| compound | theory | remark | ΔEf [eV atom⁻¹] |
|---|---|---|---|
| glassy Si–C–N–H (24 at.% Si, 21 at.% C, 10 at.% N and 45 at.% H, 2.949 g/cc) | ML-r2SCAN+rVV10 | a learned potential made the glass | -0.1 |